Neural-network predictions for known or invented materials

ML-r2SCAN+rVV10 gives the tetragonal Zr5Te4(100)/tetragonal HfO2(001) interface (remark: this method failed a lab check) a separation work of 0.68 J/m^2.